Na3BiO3 (I-43m); ML-r²SCAN; piezoelectric stress coefficient e33 maximized over crystal orientation 0.01 C/m²
AlSrF₅ (P2₁, No. 4); ML-r²SCAN; piezoelectric stress coefficient e33 maximized over crystal orientation 0.75 C/m²